Values estimated by a neural network for possibly hypothetical materials

We ran ML-r2SCAN+rVV10 with HSE06 band edges on Y(0001) on LaPO4(001) (monazite structure) and found that its φBn is 1.98 eV.

When Na2C2Ge2O (space group I4/mmm) is calculated with ML-DFT (r2SCAN), the bulk modulus B is 93 GPa.

We ran ML-DFT (r2SCAN) on KH3 (space group R3m) and found that its conduction-band effective mass is 1.03 m₀.

We ran ML-DFT (r2SCAN) on a single antimony impurity atom in hexagonal Ge (space group P6₃/mmc) and found that its E_sol relative to the pure solute element is 0.73 eV.

When triclinic H₂₁C₂₂S₄N₅ (space group P1̄) is calculated with ML-r2SCAN+rVV10, the valence-band hole effective mass is 8.1 m₀.

We ran an ML model of a dielectric-dependent hybrid + spin-orbit coupling on the PbTiO₃–CaZrO₃ heterointerface, (001) orientation, at the in-plane lattice constant of KNbO₃ (remark: this method failed a lab check) and found that its valence band discontinuity ΔEv (positive if higher in PbTiO₃) is 1.52 eV.

When P42/mnm MoO2(101) on Fm-3m Mg2Ge(110) is calculated with ML-r2SCAN+rVV10 with HSE06 band edges (remark: this method failed a lab check), the φBn is 0.24 eV.

We ran ML-r2SCAN+rVV10 on orthorhombic CaNb₃O₆ (calcium niobium oxide) (space group Immm) and found that its ΔHf is -2.88 eV atom⁻¹.

When a neutral P vacancy in MgLuAgP3 (space group Cmcm) (P-rich) is calculated with ML-DFT (r2SCAN), the formation energy is 0.36 eV.

When RuSb/CdTe (110) is calculated with ML-DFT (r2SCAN), the interfacial energy γ is 0.69 J/m².

When Ca and La on each other's sites in CaLaMo (space group F-43m) (charge: 0) is calculated with ML-DFT (r2SCAN), the site-exchange energy for two neighboring atoms is -0.17 eV.

When the GaAs₁₋ₓSbₓ (x = 0.75)–InP heterointerface, (110) orientation, at the in-plane lattice constant of InP is calculated with ML-HSE06 + spin-orbit coupling (remark: this method failed a lab check), the valence band discontinuity ΔEv (positive if higher in GaAs₀.₂₅Sb₀.₇₅) is 1.09 eV.

We ran ML-r2SCAN, quasi-harmonic to first order on Na6CdBr8 (space group Fm-3m) and found that its r²SCAN orientation-averaged coefficient of linear thermal expansion at room temperature is 35.1 ×10⁻⁶ K⁻¹.

We ran ML-DFT (r2SCAN) on crystalline Ga₃Os on an a-SiO₂ substrate (remark: a learned potential made the glass; this method failed a lab check) and found that its effective work function (EWF) is 4.19 eV.

We ran ML-DFT (r2SCAN) on monoclinic MgS₄O₁₃ (space group C2/c) and found that its bulk modulus B is 21.9 GPa.

When K2ZnSnSe4 (space group P4/nbm) (at 300 K) is calculated with ML-r2SCAN+rVV10, the isotopically pure κph is 1.64 W/(m K).

We ran ML-r2SCAN with HSE06 band edges on HfZn2 on diamond(001) (remark: this method failed a lab check) and found that its φBn is 4.07 eV.

When VIr₃/BeTe (001) is calculated with ML-DFT (r2SCAN), the interfacial energy γ is 1.46 J/m².

When trigonal CoFeIn₂O₆ (cobalt iron indium oxide) (space group P3m1) is calculated with ML-r2SCAN+U, the average linear thermal expansion coefficient at room temperature is 6.3 ×10⁻⁶ K⁻¹.

We ran ML-r2SCAN+U and HSE06 on tetragonal GaAlTeO₆ (space group P4₂nm) and found that its static εr is 10.5.

We ran ML-r2SCAN+rVV10 with HSE06 band edges on the monolayer WSi₂N₄/Ru (101̄0) interface (remark: this method failed a lab check) and found that its φBn is 0.64 eV.

We ran ML-r2SCAN+rVV10 on cubic Rb₂Se (111) deposited on monoclinic La₂SiO₅ (101̄) (remark: this method failed a lab check) and found that its work of separation (WoS) is 0.50 J/m².

We ran ML-DFT (r2SCAN) on tetragonal GdSc₃Te₂O₄ (space group I4/m) and found that its conduction-band effective mass is 1.48 m₀.

When Gd2TeSeO (space group Ibam) is calculated with ML-r2SCAN+rVV10, the conduction-band effective mass is 0.76 m₀.

When orthorhombic Cs₅Rb₅Na₂Te₄Pt₂ (space group Amm2) is calculated with ML-DFT (r2SCAN), the r2SCAN electronic dielectric constant is 4.41.

When triclinic Na₆Li₃Y₉Cu₄S₂₀ (space group P1̄) is calculated with ML-DFT (r2SCAN), the valence-band hole effective mass is 1.69 m₀.

When orthorhombic Fe₃Co₃Si₂Ge₂ (space group Pmma) is calculated with ML-DFT (r2SCAN), the bulk modulus B is 184 GPa.

We ran ML-r2SCAN+U on monoclinic Bi₂CaGeO₆ (space group P2₁/c) and found that its predicted energy band gap is 3.31 eV.

We ran ML-r2SCAN+U on orthorhombic PuCoSnO₄ (plutonium cobalt tin oxide) (space group Imma) (remark: without LO-TO splitting) and found that its highest phonon wavenumber at q = 0 (without LO–TO splitting) is 601 cm-1.

When monoclinic Ti₂CrCo₇Ni₆Ir₂ (space group C2/m) is calculated with ML-DFT (r2SCAN), the plasma energy is 3.05 eV.

When triclinic Gd₂Ni₃Mo₆O₂₁ (gadolinium nickel molybdenum oxide) (space group P1̄) is calculated with ML-hybrid DFT (HSE06), the predicted energy band gap is 1.62 eV.

We ran ML-DFT (r2SCAN) on rhombohedral ScCo₄Mn₂Al intermetallic (space group R3̄m) and found that its ΔHf is -0.23 eV atom⁻¹.